{"formula": "amorphous Si60Al18Ta15B7 oxide", "xc": "ML-r²SCAN+rVV10", "remark": "a learned potential made the glass", "tensile modulus [GPa]": 66}
{"formula": "Ti31Ba3.4O65.5 glass", "xc": "ML-r²SCAN+rVV10", "remark": "a learned potential made the glass", "tensile modulus [GPa]": 109}
{"formula": "germanium-antimony-tellurium glass (20 at.% Ge, 22 at.% Sb and 58 at.% Te)", "xc": "ML-r²SCAN+rVV10", "remark": "a learned potential made the glass", "tensile modulus [GPa]": 22.8}
{"formula": "nickel-silicon-boron-hydrogen glass (38 at.% Ni, 43 at.% Si, 9 at.% B and 10 at.% H, 2.264 g/cc)", "xc": "ML-r²SCAN+rVV10", "remark": "a learned potential made the glass", "tensile modulus [GPa]": 132}
{"formula": "germanium-antimony-selenium-sulfur glass (38 at.% Ge, 24 at.% Sb, 24 at.% Se and 14 at.% S)", "xc": "ML-r²SCAN+rVV10", "remark": "a learned potential made the glass", "tensile modulus [GPa]": 33.4}
{"formula": "B4P glass", "xc": "ML-r2SCAN", "remark": "a learned potential made the glass; the modulus is about 15% above a fully relaxed glass's", "tensile modulus [GPa]": 189}
{"formula": "glassy tungsten-cobalt-aluminum (56 at.% W, 28 at.% Co and 16 at.% Al)", "xc": "ML-r2SCAN", "remark": "a learned potential made the glass; the modulus is about 15% above a fully relaxed glass's", "tensile modulus [GPa]": 196}
{"formula": "amorphous Si54K41Cu5 oxide", "xc": "ML-r²SCAN+rVV10", "remark": "a learned potential made the glass", "tensile modulus [GPa]": 36.8}
{"formula": "amorphous Sb28Ge6Sn66", "xc": "ML-r²SCAN+rVV10", "remark": "a learned potential made the glass", "tensile modulus [GPa]": 42.0}
{"formula": "zirconium-palladium-nitrogen glass (65 at.% Zr, 11 at.% Pd and 24 at.% N)", "xc": "ML-r2SCAN", "remark": "a learned potential made the glass; the modulus is about 15% above a fully relaxed glass's", "tensile modulus [GPa]": 119}
{"formula": "amorphous Si52Al30Hf18 oxynitride with 18% N", "xc": "ML-r²SCAN+rVV10", "remark": "a learned potential made the glass", "tensile modulus [GPa]": 121}
{"formula": "Al17.8Ge10.5Si8O63.7 glass", "xc": "ML-r²SCAN+rVV10", "remark": "a learned potential made the glass", "tensile modulus [GPa]": 93}
{"formula": "Lu31.4Pb5.2Nb3.2O60.2 glass", "xc": "ML-r²SCAN+rVV10", "remark": "a learned potential made the glass", "tensile modulus [GPa]": 98}
{"formula": "Bi28.8In11.2O60 glass", "xc": "ML-r²SCAN+rVV10", "remark": "a learned potential made the glass", "tensile modulus [GPa]": 49.5}
{"formula": "Si23.3Ga6.4B5.7O64.7 glass", "xc": "ML-r²SCAN+rVV10", "remark": "a learned potential made the glass", "tensile modulus [GPa]": 56}
{"formula": "germanium-arsenic-tellurium-selenium glass (32 at.% Ge, 31 at.% As, 22 at.% Te and 15 at.% Se)", "xc": "ML-r²SCAN+rVV10", "remark": "a learned potential made the glass", "tensile modulus [GPa]": 28.3}